ML estimates for known or invented materials (not first-principles results).

| formula | symmetry | method | effective hole mass [m₀] |
|---|---|---|---|
| germanium carbide (GeC) | R3m, No. 160 | ML-r2SCAN meta-GGA | 0.8 |